Estimates from a network trained on simulations for real and hypothetical materials (not calculations):

ML-r²SCAN predicts that cadmium in aluminum at 450 K has a free energy of segregation to grain boundaries of -0.39 eV. ML-r2SCAN+rVV10 gives rhombohedral BaMgSe2 in R-3m, rhombohedral an electron effective mass of 0.45 m_e.